Estimates, from a fitted model

Columns: ML-estimated Debye characteristic temperature [K]; ML-estimated highest Raman-active frequency [cm-1]; ML-estimated microhardness [GPa]; ML-estimated atomic volume [Å³]
Ag2MnO2 244 490 2.40 13.4
V4Mn6Lu2Sr2O23 412 890 7.4 12.8
Gd3Cs5GeAs6 150 260 2.08 35
PrRb2Li5F10 355 540 1.71 13.1
Fe2SiO5 602 1000 8.9 10.8
EuFeS3 279 370 2.73 20
V0.7Rh0.3Fe1.1Sb 299 290 4.97 16.1
PrBi12P4 143 250 1.19 30
hexagonal In3Rh2Ru3 (P-62m) 290 240 4.70 15.9
OGeRu2 351 510 8.1 12.8
CuRh2Se3.88Te0.12 195 270 3.15 19.2
Hf5AlZn2 279 330 6.5 19.4
MgPRh 356 410 6.2 14.8
tetragonal La3DyB (P4mm) 173 320 1.35 30
LaCu0.873Na0.097Sb2 242 180 2.93 26
Ba0.23K0.77SbO3 459 770 5.1 14.7
HfBr4 118 260 0.69 33
Ge3Ga4 302 260 3.73 20
KSi6RuH6 361 1700 3.45 15.0
Cu0.94Au0.06 325 250 3.02 12.1
Tb3LaAl16 413 360 4.49 19.6
Be2MoSe3.8S0.2 (R-3) 263 640 3.71 20
SrDy0.2GeGa0.8 265 260 3.25 25
LaAl0.19Ni4.81 370 310 5.3 14.4
Os0.55Rh0.45AsO 373 590 9.9 13.5
Pd5Ga2Dy 287 240 4.43 15.8
Zn3Rb2SiAs4 244 380 3.59 24
cubic Cu4LaP12 (Im-3) 463 470 7.8 17.1
Pb2OSe 161 240 0.97 24
orthorhombic PbNi2 (Pbcn) 217 240 3.19 14.8
tetragonal ZnMn2Sr2P2O2 (I4/mmm) 300 470 5.6 17.0
NiCeP2 370 350 6.7 17.6